# Properties predicted by machine learning (not first-principles results)

formula; symmetry; case; method; remark; result
cadmium orthovanadate; P2₁/c; Nb atom occupying a vanadium lattice site; ML-DD-RSH-CAM; further charges may be stable; (+1/0) thermodynamic transition level above the valence band edge 1.68 eV
amorphous Si60Y33Mg7 oxide; -; -; ML-r²SCAN; a learned potential made the glass; ΔE_form -3.21 eV per atom
(001)-oriented BaV₂Sb₂ surface; Pm; -; ML-r²SCAN; -; vacuum work function 1.74 eV
R-3m Ba3V2O8(0001) on Fm-3m PbS(100); -; -; ML-r²SCAN+rVV10; this method failed a lab check; work of interfacial separation 0.41 J m-2
amorphous Si60B28Mg12 oxide; -; -; ML-r²SCAN+rVV10; a learned potential made the glass; modulus of elasticity 56 GPa
film of CaSi on InGaAs₂(110); -; -; ML-r²SCAN; -; interfacial energy -0.54 J m-2
aluminium arsenide; F-43m; Si atom occupying an Al lattice site; ML-HSE; further charges may be stable; (+1/0) thermodynamic transition level above the valence band edge 2.02 eV
ScGaO; P-3; -; ML-r²SCAN; -; G-modulus 39.0 GPa
BaMn2P2; I4/mmm; (101) surface; ML-r²SCAN+rVV10; -; surface energy per unit area 1.10 J m-2
Mg2ZrSn2O8; Pm; -; ML-r²SCAN; -; bulk modulus 144 GPa
C₁₁H₁₂N₂S; P-1; N vacancy; ML-DD-RSH-CAM; further charges may be stable; (0/-1) thermodynamic transition level above the valence band edge 3.85 eV
Y₁₇FeZr₆O₃₆; P1; -; ML-HSE; -; optical permittivity ε_opt 4.29